double perovskite InBa2SbO6, Ti on the Ba site by ML-DD-RSH-CAM (remark: further charges may be stable) => transition level ε(+1/0) measured from the VBM 3.48 eV